| compound | space group | functional | formation energy per atom [eV/atom] |
|---|---|---|---|
| Zr6ZnS4 | Cmcm, no. 63 | ML-r2SCAN+rVV10 | -1.4 |
| rubidium hexafluorotitanate | P-3m1, no. 164 | ML-DFT-HSE06 | -3.4 |